All values below are estimates from a machine-learned model of what the named method would give, not calculations or measurements. Some random noise has been added.

Surrogate HSE06 puts the neutral complex binding energy for Hf at a site normally held by Si immediately neighbouring Cd substituting for Si in silicon at 0.9 eV.
Using surrogate HSE06, we find that the binding energy (drop in energy from two distant neutral defects to one neutral pair) for the W_i defect and one Li atom in an interstitial position in adjacent positions in the Si (Fd-3m) lattice is about 0.7 eV.
The surrogate HSE06 functional places the binding energy for monolayer WSe2 containing substitutional Br on the Se site and Ag at a site normally held by W as nearest neighbours (remark: all defects neutral) at 2.3 eV.
The segregation energy (negative when the best interface site is more stable than a site inside the semiconductor) that surrogate r2SCAN assigns to Mg on a host lattice site sitting between the VIr (relaxed from COD 2310206) film and the Si(001) surface (remark: an idealized interface) is -4.1 eV.
Going by surrogate r2SCAN, the bulk-to-interface segregation energy for substitutional Zn on the Si site at the Si(111) face beneath a layer of Ca (remark: an idealized interface) should be about -1.07 eV.
The surrogate HSE06 prediction for the pair binding strength (energy by which the neutral pair lies below its separate neutral constituents) of SiGe, ordered as zinc blende (the real alloy is random) containing the Co_i defect and Zr occupying one Si site as nearest neighbours is about 1.7 eV.
What does surrogate HSE06 give for the neutral binding energy (referenced to the two isolated neutral defects, positive if pairing is favoured) of a pair of adjacent defects in SiGe, ordered as zinc blende (the real alloy is random) comprising P at a site normally held by Si and the Li_Si substitutional defect? about 1.8 eV.
The value we adopt for the surrogate HSE06 binding energy of interstitial S and C at a site normally held by Sb in adjacent positions in the zinc-blende GaSb lattice (remark: all defects neutral) is 1.0 eV.
Property: pairwise binding energy; system: the V_S defect next to an extra Li atom on the monolayer in monolayer WS2 (remark: all defects neutral); surrogate HSE06 value: 1.6 eV.
The predicted relaxed separation work (lower of the values for leaving the impurity on the film or on the substrate) for Sn(100)/Nb-ended 211 MAX-type Nb2AlC(0001) with S at 0.60 monolayer coverage between film and substrate (remark: this method has passed no lab check, and failed one on pairs that react), using surrogate r2SCAN+rVV10, is 0.8 J/m2.
For a single Cl interstitial at the buried interface of LaGa2-covered Si(001) (remark: an idealized interface), the surrogate r2SCAN segregation energy (best interface site versus semiconductor bulk, negative values favour pile-up) is -4.1 eV.
If surrogate HSE06 is used for an extra Nb atom between lattice sites bound to a cluster of four Be substituted next to a vacancy in germanium, the resulting neutral-interstitial binding energy is 2.2 eV.
For a defect pair in GaAs with Y on the Ga sublattice next to O substituting for As (remark: all defects neutral), the pairwise binding energy expected from surrogate HSE06 is 1.6 eV.
The short answer is that the surrogate HSE06 defect binding energy (pair and separate parts all uncharged, positive means bound) for one Al atom in place of a host Mo atom as a nearest neighbour of the Sb_Se substitutional defect in monolayer MoSe2 is 0.66 eV.
We report the surrogate HSE06 binding energy for the Cl_i defect as a nearest neighbour of one Bi atom in place of a host Sn atom in rutile SnO2 (remark: all defects neutral) as 2.15 eV.
The surrogate r2SCAN+rVV10 data give the relaxed film-substrate work of separation for a film of Sb(0001) on Ti-ended 211 MAX-type Ti2SnC(0001) with H impurities at 4.8e14 cm⁻² at the interface (remark: this method has passed no lab check, and failed one on pairs that react) as 1.7 J/m².
The dopant segregation energy (best interface site relative to the semiconductor interior, negative if the interface is preferred) obtained with surrogate r2SCAN for Te at a site normally held by Si at the Tl/SiGe(110) interface (remark: an idealized interface) is -2.6 eV.
